Formula & Space group & System & Method & Remark & Result \\
\hline
CaMgAl$_{3}$ & I4mm & - & ML-r2SCAN & - & bulk modulus K 53 GPa \\
ordered Hf$_{0.75}$Ti$_{0.25}$C & Cmmm & - & ML-r2SCAN & - & bulk modulus K 249 GPa \\
HfO$_{2}$ covered by W$_{3}$Rh & - & - & ML-r2SCAN & a learned potential made the glass & unrelaxed W$_{sep}$ 2.7 J/m^2 \\
Sr$_{6}$Zr$_{2}$SnO$_{10}$S$_{2}$ & R3 & - & ML-r2SCAN & - & electronic contribution to the dielectric constant from r2SCAN 4.1 \\
Sr$_{4}$Mg$_{8}$I$_{3}$Br$_{3}$N$_{6}$ & P2$_{1}$ & Sr_Br + Br_Sr antisite pair, charge: 0 & ML-r2SCAN & - & site-exchange energy for two neighboring atoms 3.5 eV \\
TiAl$_{3}$ on top of β-Ga$_{2}$O$_{3}$(001) & - & - & ML-r2SCAN with HSE06 band edges & this method failed a lab check & n-type SBH -0.1 eV \\
La$_{3}$AgGa & Cmcm & - & ML-r2SCAN & - & bulk modulus K 42 GPa \\
AgMg(110) on top of ZnF$_{2}$(100) & - & - & ML-r2SCAN+rVV10 with HSE06 band edges & - & n-type SBH 0.7 eV \\
Rb2Ag(CO3)2 & C2/m & at 300 K & ML-r2SCAN & - & isotopically pure κ$_{ph}$ 1.5 W/(m K) \\
SrIn$_{2}$Ni$_{4}$Ge$_{2}$ & I$\bar{4}$2m & - & ML-r2SCAN & - & electrical resistivity at 300 K 26 μΩ-cm \\
Y$_{2}$TiO$_{5}$ & Pnma & - & ML-r2SCAN & - & m$_{h}$ 2.6 mₑ \\
Li2CdSnBr6 & R3 & - & ML-r2SCAN+rVV10 & - & m$_{h}$ 1.9 mₑ \\
Ag$_{2}$BeGeSeS$_{3}$ & Cm & neutral selenium-site vacancy ($\mathrm{V_{Se}}$), Se-rich regime & ML-HSE06 & - & formation energy 1.7 eV \\
amorphous Zn64B33Si3 oxynitride with 39% N & - & - & ML-r2SCAN+rVV10 & a learned potential made the glass & density ρ 4.3 g/cm^3 \\
Al$_{2}$O$_{3}$ covered by Cd$_{3}$Pt, with 7 O/nm² at the interface & - & - & ML-r2SCAN & a learned potential made the glass & unrelaxed W$_{sep}$ 2.8 J/m^2 \\
CsScMo2O8 & P-3m1 & Ba on Cs's site, in the growth that favours it most & ML-r2SCAN with HSE06 band edges & further charges may be stable & defect formation energy with E$_{F}$ halfway between the VBM and CBM -0.3 eV \\
amorphous La$_{16}$Sb$_{25}$Te$_{59}$ (at.%) & - & - & ML-r2SCAN+rVV10 & a learned potential made the glass & density ρ 5.8 g/cm^3 \\
Rh$_{5}$Pt & P4/mmm & - & ML-r2SCAN & - & electrical resistivity at 300 K 8 μΩ-cm \\
(112)-oriented MoSi surface & I4$_{1}$/amd & - & an ML model of the study of adsorption in HSE06+D4 (starting from r2SCAN's structures) & - & energy change on hydrogen adsorption using the HSE06 hybrid functional with Grimme's D4 dispersion -0.6 eV \\
(001)-oriented SrMn$_{2}$(P$_{2}$O$_{7}$)$_{2}$ surface & P$\bar{1}$ & from the bulk band edges & ML-HSE06 & - & E$_{vac}$ − E$_{VBM}$ 8.4 eV \\
GaAs0.75Sb0.25/MgS0.875Te0.125 on Ge(110) & - & - & ML-HSE06 with spin–orbit coupling & this method failed a lab check & valence band step from MgS$_{0.875}$Te$_{0.125}$ to GaAs$_{0.75}$Sb$_{0.25}$ 2.1 eV \\
monolayer GeS on NiSi2(111) & - & - & ML-r2SCAN+rVV10 with HSE06 band edges & this method failed a lab check & n-type SBH 1.1 eV \\
CsBi$_{2}$O$_{3}$F & P2$_{1}$/m & - & ML-HSE06 & - & electronic part of the relative permittivity (ε$_{el}$) 3.7 \\
bilayer BaTa2F12 & - & - & ML-r2SCAN+rVV10 & this method failed a lab check & work of separation 0.30 J/m^2 \\